# Predictions of a model fitted to DFT for real and hypothetical materials

GdMgCoB6 (Pbam) by ML-HSE06 => estimated Eg 0.00 eV
Cs₂NaErF₆ (Fm3̄m, no. 225), substitutional Zr on the Er site (Zr_Er) by ML-DD-RSH-CAM (remark: further charges may be stable; 4f levels left out) => donor level (1+/0) above Ev 8.83 eV
PtSnBr₆ (Pmmm, no. 47) by ML-DD-RSH-CAM with spin-orbit coupling => estimated Eg 2.99 eV
Ba₂CuCr₂F₁₄ (C2/c, no. 15) by ML-r²SCAN+U (remark: without LO-TO splitting) => highest-frequency Γ mode without LO–TO splitting 654 1/cm
ordered Mg₀.₅Zn₀.₅GeAs₁.₅P₀.₅ (P1, no. 1) by ML-r2SCAN => r2SCAN-BTE orientationally averaged lattice thermal conductivity at 300 K in the isotopically pure limit 14.6 W/(m K)
La5AlRe4B2O20 (P1) by ML-HSE06 => E_form -2.63 eV per atom
CaMnSnP₂(011̄1) surface (P3m1, no. 156) by ML-r2SCAN => surface formation energy 0.58 J m-2
FeNi (100) with a Zr₅Te₄ (110) overlayer by ML-r²SCAN+rVV10 (remark: this method failed a lab check) => work of separation W_sep 2.11 J m-2